Values estimated by a neural network for known or invented materials (not first-principles results)

ML-r2SCAN run on KAl in I41/acd finished: mean lattice thermal conductivity with one isotope of each element at 300 K by the Boltzmann equation in r2SCAN = 1.07 W/(m K)
ML-r2SCAN run on amorphous SiO₂/HfO₂ with a mixed-oxide dipole layer (75% In, 25% B) (remark: a learned potential made the glass; this method failed a lab check; the HfO2 is largely crystalline) finished: threshold shift = -0.133 V